Rough figures, taken from calculations and perturbed at random.

The approximate HSE result for the ΔE_seg (GaAs bulk → interface) of Mg in place of Ga or In at the interface of In0.25Ga0.75As on GaAs(001) (1.56×10¹⁴ per cm²) is about -0.2 eV.
For the Si₀.₅Ge₀.₅/Ge(001) heterojunction with an interfacial Ge or Si atom replaced by Be (1.55·10¹⁴ at./cm²) (remark: the alloy is an ordered stand-in), the approximate r²SCAN segregation energy from bulk Ge is 0.06 eV.
Density functional theory with approximate HSE puts the ΔE_seg (Al₀.₂₅Ga₀.₇₅As bulk → interface) for Te in place of As at the interface of Al0.25Ga0.75As on GaAs(001) (1.56×10¹⁴ per cm²) at -0.02 eV.
Approximate r²SCAN | the Si₀.₅Ge₀.₅/Si(110) heterostructure with an interfacial Ge or Si atom replaced by P (0.6·10¹⁴ at./cm²) (remark: the alloy is an ordered stand-in) | segregation energy from bulk Si | about 0.02 eV
Question: For In₀.₂₅Ga₀.₇₅N on GaN(0001) with Cl incorporated interstitially at the interface (2.85·10¹⁴ at./cm²), what is the ΔE_seg (In₀.₂₅Ga₀.₇₅N bulk → interface) in approximate r²SCAN? Answer: about -0.3 eV.
The table lists the approximate HSE segregation energy from bulk Si for the Si₀.₇₅Ge₀.₂₅/Si(001) heterostructure with an interfacial Ge or Si atom replaced by Mg (1.69·10¹⁴ at./cm²) (remark: the alloy is an ordered stand-in) as about -0.28 eV.
The table lists the approximate HSE ΔE_seg (GaAs bulk → interface) for Mg in place of Ga or In at the interface of In0.5Ga0.5P on GaAs(001) (1.56×10¹⁴ per cm²) as about -0.15 eV.
At the approximate HSE level, the segregation energy from bulk Si for interstitial sodium at the interface of germanium grown on (001)-oriented silicon (1.69·10¹⁴ at./cm²) is -0.3 eV.
Question: For AlN on GaN(0001) with Cl incorporated interstitially at the interface (2.85·10¹⁴ at./cm²), what is the ΔE_seg (GaN bulk → interface) in approximate HSE? Answer: about -0.16 eV.
Our approximate HSE estimate of the ΔE_seg (Al₀.₂₅Ga₀.₇₅N bulk → interface) for indium sitting on aluminum or gallium sites where the Al₀.₂₅Ga₀.₇₅N layer meets the underlying GaN(0001) (2.85·10¹⁴ at./cm²) is about -0.01 eV.
Within the approximate r²SCAN approximation, the segregation energy from bulk Si for an interfacial Pb_Ge or Pb_Si defect in the Ge/Si(001) heterostructure (1.69·10¹⁴ at./cm²) takes the value -0.05 eV.
Approximate HSE predicts the ΔE_seg (InP bulk → interface) for Sn in place of Al or In at the interface of In0.5Al0.5As on InP(001) (1.43×10¹⁴ per cm²) to be about -0.18 eV.
Property: segregation energy from bulk Si; system: an interfacial Sn_Ge or Sn_Si defect in the Ge/Si(001) heterostructure (1.69·10¹⁴ at./cm²); approximate HSE value: -0.1 eV.
Estimated ΔE_seg (AlN bulk → interface) for AlN on GaN(0001) with Cu incorporated interstitially at the interface (2.85·10¹⁴ at./cm²) (approximate HSE): -0.52 eV.
The ΔE_seg (AlN bulk → interface) that approximate r²SCAN assigns to AlN on GaN(0001) with Cu incorporated interstitially at the interface (2.85·10¹⁴ at./cm²) is -0.55 eV.
Result for interstitial Br at the Si₀.₅Ge₀.₅/Si(111) interface (0.65·10¹⁴ at./cm²) (remark: another sort of site lies lower; the alloy is an ordered stand-in), approximate r²SCAN level, segregation energy from bulk Si: about -0.3 eV.
Density functional theory with approximate r²SCAN puts the segregation energy from bulk Ge for Be_Ge at the GaAs/Ge(001) heterointerface (1.55·10¹⁴ at./cm²) at about -0.61 eV.
